Surrogate-model predictions for possibly hypothetical materials (not first-principles results)

compound & symmetry & functional & remark & result \\
\hline
junction between Sr$_{0.5}$Pb$_{0.5}$HfO$_{3}$ and KTa$_{0.75}$Nb$_{0.25}$O$_{3}$ on NaSbO$_{3}$(001) & - & an ML model of a dielectric-dependent hybrid + SOC & this method failed a lab check & CBO (KTa$_{0.75}$Nb$_{0.25}$O$_{3}$ relative to Sr$_{0.5}$Pb$_{0.5}$HfO$_{3}$) -1.5 eV \\
amorphous Si44Al31Ta25 oxynitride with 15% N & - & an ML model of a learned potential & - & mass density ρ$_{m}$ 4.0 g/cm³ \\
Ca$_{3}$La$_{3}$Pd$_{2}$Au$_{2}$ intermetallic & P2$_{1}$/c & ML-r²SCAN & - & plasma frequency 1.9 eV \\
Ag$_{8}$Ca$_{4}$SnTe$_{2}$Th & Pc & ML-r²SCAN+rVV10 & - & shear modulus of elasticity 23 GPa \\